Task: estimate the ML-HSE06 + spin-orbit coupling result for the junction between Si0.0625Ge0.875Sn0.0625 and In0.0625Al0.3125Ga0.625As, (110) orientation, at the in-plane lattice constant of GaAs (remark: this method failed a lab check).
Answer: valence band offset of Si0.0625Ge0.875Sn0.0625 with respect to In0.0625Al0.3125Ga0.625As 0.83 eV

Task: estimate the ML model of a dielectric-dependent hybrid + spin-orbit coupling result for the junction between BiAlxSc1−xO3 (x = 0.75) and silver antimonate, (001) orientation, at the in-plane lattice constant of SrTiO3 (remark: this method failed a lab check).
Answer: valence band offset of BiAl0.75Sc0.25O3 with respect to AgSbO3 0.08 eV

Q: What does ML-DFT-r2SCAN give for neutral Va_F in RaZn3B2O6F2 [P-3] (F-rich regime)?
A: The formation energy is 5.77 eV.

Q: What does ML-DFT-r2SCAN give for Y2CuGaGe2 [Imm2]?
A: The modulus of elasticity in shear is 62 GPa.